Properties predicted by machine learning for materials that may not exist (not first-principles results)

InSc₆YS₁₂ in P1̄ by ML-r²SCAN and r²SCAN+rVV10 → electronic permittivity 6.9
HgSrBr₂ in R3̄m by ML-r²SCAN+rVV10 → electron effective mass 0.6 electron masses
Ir₂Zn₁₇Y₃ in P6̄ by ML-DFT (r2SCAN) → estimated band gap 0.0 eV
Zn₂Ca in Fd3̄m by ML-DFT (r2SCAN) → phonon-limited resistivity at 300 K 16 μΩ cm
ScSe on 3C-SiC(001) by ML-DFT (r2SCAN) → interface energy 1.6 J/m²
NiCo₁₉Zn₅AsO₃₅ in P1̄ by ML-PBEsol+U → static dielectric constant 12
PtTe/InAs(100) contact by ML-DFT (r2SCAN) → interface energy 0.5 J/m²
Tc₂VNb in Fm3̄m by ML-DFT (r2SCAN) → shear modulus 122 GPa
InNaK₂Cl₄ in P3̄ by ML-r²SCAN+rVV10 → estimated band gap 3.5 eV
ZnVZr₂ in I4/mmm by ML-hybrid DFT (HSE06) → estimated band gap 0.0 eV
La2WO5(O2) in P-6m2 by ML-r²SCAN+rVV10 → electron effective mass 2.3 electron masses
tetragonal FePt(001) contact on trigonal Ge₂Sb₂Te₅(0001) by ML-r²SCAN+rVV10 with HSE06 band edges (remark: this method failed a lab check) → electron barrier 0.0 eV